Predictions of a model fitted to DFT for materials that may not exist (not simulated directly):

With ML-DFT-r2SCAN, we obtain for the (101̄0) facet of LaMo₃ [R3̄m, #166] a surface energy of 1.60 J/m2.